# Predictions of a model fitted to DFT for real and hypothetical materials

Within ML-DFT-r2SCAN, PdTa/HfSiO<sub>4</sub>, interfacial oxygen 2 nm⁻² (remark: a learned potential made the glass) is found to have a unrelaxed work of separation of 1.58 J/m². Within ML-DFT-r2SCAN, crystalline Mg3Ru on amorphous HfO2 with 2 O/nm² between them (remark: a learned potential made the glass) is found to have a unrelaxed work of separation of 3.17 J/m². largely disordered LuPt/Al<sub>2</sub>O<sub>3</sub> was studied in ML-DFT-r2SCAN (remark: a learned potential made the glass), where its unrelaxed work of separation equals 3.54 J/m². largely disordered CaZr/HfO<sub>2</sub> was studied in ML-DFT-r2SCAN (remark: a learned potential made the glass), where its unrelaxed work of separation equals 3.68 J/m². Sr/Al<sub>2</sub>O<sub>3</sub> was studied in ML-DFT-r2SCAN (remark: a learned potential made the glass), where its unrelaxed work of separation equals 2.55 J/m². Within ML-DFT-r2SCAN, V<sub>3</sub>Fe/Al<sub>2</sub>O<sub>3</sub> (remark: a learned potential made the glass) is found to have a unrelaxed work of separation of 2.86 J/m². Within ML-DFT-r2SCAN, IrSb on amorphous ZrO2 (remark: a learned potential made the glass) is found to have a unrelaxed work of separation of 0.15 J/m². Os3Ir on amorphous Al2O3 was studied in ML-DFT-r2SCAN (remark: a learned potential made the glass), where its unrelaxed work of separation equals 1.67 J/m².